# Output of a DFT surrogate for known or invented materials

| Compound | Method | Interfacial energy γ [J m-2] |
|---|---|---|
| Ti3Pd5 contact on CdTe(001) | ML-DFT (r2SCAN) | 0.49 |
| ErAu2 on β-Ga2O3(100) | ML-DFT (r2SCAN) | -2.53 |
| Mo2N contact on 6H-SiC(0001) | ML-DFT (r2SCAN) | 1.11 |
| ZrSi on AlN(0001) | ML-DFT (r2SCAN) | 2.27 |
| HfGa3 contact on AlSb(110) | ML-DFT (r2SCAN) | 1.05 |
| Au2Ga contact on AlAs(001) | ML-DFT (r2SCAN) | 0.43 |
| WC contact on AlGaAs2(001) | ML-DFT (r2SCAN) | 2.68 |
| TaPt3 contact on Si(001) | ML-DFT (r2SCAN) | 0.21 |
| NbRh3 contact on CdS(0001) | ML-DFT (r2SCAN) | 0.82 |
| CuAl2 contact on β-Ga2O3(001) | ML-DFT (r2SCAN) | -2.53 |
| Ni3Sn4 contact on BeTe(001) | ML-DFT (r2SCAN) | 0.87 |
| PdH contact on AlGaN2(10-10) | ML-DFT (r2SCAN) | 0.97 |
| NbPd3 contact on InGaP2(110) | ML-DFT (r2SCAN) | 0.36 |
| Pt2Ga3 contact on Si(001), with segregated Al | ML-DFT (r2SCAN) | 0.54 |
| Ta2Co on AlP(001) | ML-DFT (r2SCAN) | 0.86 |
| NbAu2 contact on AlSb(001) | ML-DFT (r2SCAN) | 0.79 |